Output of a DFT surrogate for possibly hypothetical materials

ML-r²SCAN run on La3MgZn2 (P4/mmm) finished: transverse contraction ratio = 0.273
ML-r²SCAN run on CaEu3Y2Pt2O12 (P222_1) finished: transverse contraction ratio = 0.317